Estimates for ideal, clean interfaces

With ML-estimated r2SCAN+rVV10, we obtain for the hexagonal boron nitride (0001)/TlAgTe(001) interface a work of separation of 0.26 J/m^2.
Calculations on the thallium bismuth telluride (0001)/lead metaantimonate (11-20) interface with ML-estimated r2SCAN+rVV10 yield a work of separation of 0.39 J/m^2.
Calculations on Pm-3m NbRh3(110) on Pm-3m CsBr(110) with ML-estimated r2SCAN+rVV10 (remark: this method failed a lab check: work of separation) yield a work of separation of 0.75 J/m^2.
With ML-estimated r2SCAN+rVV10, we obtain for the aluminum titanate (010)/MgBe2N2(10-11) interface a work of separation of 0.86 J/m^2.
With ML-estimated r2SCAN+rVV10, we obtain for the Hf3AlN(010)/aluminum phosphide (110) interface (remark: this method failed a lab check: work of separation) a work of separation of 2.8 J/m^2.
Calculations on the Gd2BiO2(001)/Pd3Sn(100) interface with ML-estimated r2SCAN+rVV10 yield a work of separation of 3.47 J/m^2.
With ML-estimated r2SCAN+rVV10, we obtain for Fd-3m LiZn(100) on Pnma Nb2C(201) a work of separation of 2.9 J/m^2.
Calculations on the ditantalum nitride (10-10)/PrCd(110) interface with ML-estimated r2SCAN+rVV10 yield a work of separation of 2.81 J/m^2.
Calculations on the CuAu(110)/magnesium diboride (10-11) interface with ML-estimated r2SCAN+rVV10 yield a work of separation of 2.36 J/m^2.
With ML-estimated r2SCAN+rVV10, we obtain for Pm-3n W(100) on Fd-3m LaRu2(100) a work of separation of 4.6 J/m^2.
Calculations on the iridium oxide (100)/NdRhO3(100) interface with ML-estimated r2SCAN+rVV10 (remark: this method failed a lab check: work of separation) yield a work of separation of 3.35 J/m^2.
Calculations on the lanthanum tristannide (100)/hafnium ditelluride (0001) interface with ML-estimated r2SCAN+rVV10 yield a work of separation of 0.93 J/m^2.